Machine-learning estimates, not calculations

Crystal; Space group; Case; Theory; Result
hexagonal La2O3; P-3m1; nearest-neighbour configuration of substitutional As on the O site and one N atom in place of a host O atom; estimated HSE06; binding energy (positive if they attract) (As_O(+3) + N_O(+3) → As_O–N_O(+6)) 1.74 eV
β-Ga2O3; C2/m; complex of substitutional carbon on the oxygen sublattice and tantalum on the gallium site; ML-estimated HSE06; binding energy evaluated at mid-gap -0.74 eV
zinc-blende SiC; -; complex of Cd replacing a Si atom and Se in place of one C atom; ML-predicted HSE06; binding energy (positive if they attract) (Cd_Si(-1) + Se_C(+2) → Cd_Si–Se_C(+1)) 1.54 eV
sphalerite-type CdTe; -; Be on Cd's site next to interstitial Fe; ML-predicted HSE06; complex binding energy for total charge +1 0.16 eV